Machine-learning estimates, not calculations

ML-estimated r2SCAN+rVV10 run on film of tetragonal Hf2Ge(101) on cubic LuS(100) finished: W_sep = 1.7 J/m²
ML-estimated r2SCAN+rVV10 run on P42/mnm CrO2(101) on Fd-3m LuIr2(111) finished: W_sep = 3.5 J/m²
ML-estimated r2SCAN+rVV10 run on film of cubic NdMg2(111) on cubic TiN(100) finished: W_sep = 1.6 J/m²
ML-estimated r2SCAN+rVV10 run on film of orthorhombic CuTe(001) on orthorhombic Cu2MgSiSe4(010) (remark: this method failed a lab check: work of separation) finished: W_sep = 0.3 J/m²